Wherever a method is named below, the value is a machine-learned estimate of what it would give, not a calculation or measurement. Some random noise has been added.

The surrogate HSE06 number for the neutral-pair binding energy of substitutional Mn on the Mo site paired with the Se vacancy at nearest-neighbour distance in monolayer MoSe2 is 2.1 eV.
With surrogate HSE06, the pair stabilization energy (energy saved by combining two neutral defects into a neutral complex) for the Pd_In substitutional defect directly beside one Ta atom in an interstitial position in zinc-blende InP is 2.2 eV.
Note that the surrogate HSE06 pair stabilization energy (energy saved by combining two neutral defects into a neutral complex) for Br at a site normally held by O immediately neighbouring an extra Cu atom between lattice sites in Sc2O3 is about -0.26 eV.
Method: surrogate HSE06; property: binding energy (energy released when two neutral defects form a neutral pair); structure: the O monovacancy paired with Mg substituting for Y at nearest-neighbour distance in bixbyite Y2O3; value: about 4.29 eV.
In the case of the nearest-neighbour pair of the Zr_Cu substitutional defect and substitutional Fe on the Cu site in Cu2O (Pn-3m) (remark: all defects neutral), the defect-defect binding energy from surrogate HSE06 is 2.3 eV.
We consider Hf at a site normally held by Zn as a nearest neighbour of one Li atom in place of a host Zn atom in ZnTe (F-43m), for which the surrogate HSE06 pairing energy (isolated neutral defects minus neutral pair, positive if bound) is 2.4 eV.
The surrogate HSE06 number for the neutral-pair binding energy (positive when the pair is more stable than its separate neutral parts) of a complex of an interstitial C atom and the Sn_Ga substitutional defect at nearest-neighbour separation in wurtzite GaN is 1.9 eV.
Next is the 1NN complex of a vacant O site with Ba on the Sn sublattice in SnO (P4/nmm) (remark: all defects neutral), where surrogate HSE06 puts the defect-pair binding energy at 1.4 eV.
The surrogate HSE06 prediction for the neutral-pair binding energy (positive when the pair is more stable than its separate neutral parts) of interstitial H and an interstitial S atom on neighbouring sites in SrTiO3 (I4/mcm) is 2.6 eV.
Surrogate HSE06 | the W_i defect directly beside the Au interstitial in zinc-blende ZnSe | complex binding energy (sum of the two neutral formation energies minus that of the neutral pair) | 1.5 eV
With surrogate HSE06, the pair binding energy (neutral charge states, negative if unbound) for one Ti atom in an interstitial position in the first coordination shell of the Na_i defect in GaP (F-43m) is about 0.8 eV.
